Estimated by a model fitted to DFT

Compound & Method & Remark & Interface separation energy [J/m^2] \\
\hline
AuSn(0001) (P6₃/mmc) with a NbRh₃(110) (Pm3̄m) overlayer & estimated r²SCAN+rVV10 & - & 3.39 \\
NaTmS₂(0001) (R3̄m) with a palladium silicide (0001) (P6̄2m) overlayer & estimated r²SCAN+rVV10 & this method failed a lab check: work of separation & 0.75 \\
tantalum disulfide (0001) (P6₃/mmc) with a holmium(101̄0) (P6₃/mmc) overlayer & estimated r²SCAN+rVV10 & - & 3.06 \\
Fm-3m Ac(110) on I4/mcm Pt3Ge(112) & estimated r²SCAN+rVV10 & - & 3.94 \\